Neural-network predictions (not calculations):

With ML-r²SCAN+rVV10 with HSE06 band edges, we obtain for terbium(0001) [P6_3/mmc]/tin dioxide (110) [P4_2/mnm] (remark: this method failed a lab check; 4f levels left out) an n-type Schottky barrier height of -0.69 eV.
With ML-r²SCAN+rVV10 with HSE06 band edges, we obtain for Fm-3m Al(110) on P21/c As2S3(010) (remark: this method failed a lab check) an n-type Schottky barrier height of 1.16 eV.
Calculations on lanthanum(0001) [P6_3/mmc]/selenium dioxide (100) [P4_2/mbc] with ML-r²SCAN+rVV10 with HSE06 band edges (remark: this method failed a lab check) yield an n-type Schottky barrier height of 1.67 eV.
Calculations on zirconium nitride (100) [Fm-3m]/magnesium antimonate (101) [P4_2/mnm] with ML-r²SCAN+rVV10 with HSE06 band edges (remark: this method failed a lab check) yield an n-type Schottky barrier height of -0.12 eV.